Crystal, Method, Interface energy [J/m²]
TiAl2 on H-terminated diamond(110), ML-r2SCAN, 0.91
Ge(110)–TaCo2Ga interface, ML-r2SCAN, 1.52
TaAl3 on InAlAs2(110), ML-r2SCAN, 1.27
O-terminated diamond(110)–ScB12 interface, ML-r2SCAN, -3.20
ZnSe(110)–PdSn3 interface, ML-r2SCAN, 0.66
H-terminated diamond(111)–ZrC interface, ML-r2SCAN, 0.77
c-BN(001)–V3Ge interface, ML-r2SCAN, 3.42
"Si(110)–Ti5Sn3 interface, with Hf segregated at the interface", ML-r2SCAN, -0.24
InAlAs2(110)–Nb2Se interface, ML-r2SCAN, 0.50
c-BN(001)–ReO3 interface, ML-r2SCAN, -2.43
V2B3 on AlGaAs2(001), ML-r2SCAN, 2.01
K on 4H-SiC(000-1), ML-r2SCAN, 2.18
SiGe(110)–Mg5Ga2 interface, ML-r2SCAN, 0.62
GaSb(100)–PdSn3 interface, ML-r2SCAN, 0.45
Ru2Si on ZnS(110), ML-r2SCAN, 1.39
GaAs(100)–NiSb2 interface, ML-r2SCAN, 0.88
GaP(100)–MnNi3 interface, ML-r2SCAN, 1.13
"Hf5Ga3 on Si(001), with segregated Se", ML-r2SCAN, 0.16
CdTe(110)–Ca2N interface, ML-r2SCAN, -1.40
AlGaN2(000-1)–ZrGe interface, ML-r2SCAN, 0.96
GaSb(110)–Yb interface, ML-r2SCAN, -2.41
AlAs(001)–TiPdGe interface, ML-r2SCAN, 0.88
LaCu2 on InGaP2(001), ML-r2SCAN, -1.61
V3Ir on Ga2AsSb(001), ML-r2SCAN, 1.23
Ga2AsSb(110)–Cu interface, ML-r2SCAN, 0.90
GaN(000-1)–NiSb interface, ML-r2SCAN, 1.58
AlAs(001)–SnP3 interface, ML-r2SCAN, 0.67
ZnO(000-1)–VRh3 interface, ML-r2SCAN, 1.15
"Si(100)–RhO2 interface, with C segregated at the interface", ML-r2SCAN, -5.10
6H-SiC(000-1)–TiAl interface, ML-r2SCAN, 0.66
CdZnTe2(001)–Lu5Si3 interface, ML-r2SCAN, -0.25
Ga2AsP(110)–Au3In interface, ML-r2SCAN, 0.54